- hexagonal CsRbGd₂Se₄ (#187): ML-r2SCAN+rVV10 hole mass 1.1 m_e
- hexagonal B₅O₃N₃ (#189), B diffusion via vacancies, ion charge: 2, path: the easiest: ML-r2SCAN on a learned potential's paths migration barrier 2.0 eV
- monoclinic BaLi₃Cr₂CoS₇ (#11): ML-r2SCAN mean electron mass 3 m_e
- hexagonal Ca₃SiO (#194): ML-r2SCAN electronic permittivity 12